Machine-learning estimates for materials that may not exist (not first-principles results)

We ran ML-r2SCAN on Ti3GeC2 (P4/mmm) and found that its average linear thermal expansion coefficient at 300 K is 7.3 ppm/°C.

We ran ML-r²SCAN, quasi-harmonic to first order on YGeS (P4/nmm) and found that its direction-averaged linear expansion coefficient αL(300 K) computed with the r2SCAN functional is 14.1 ppm/°C.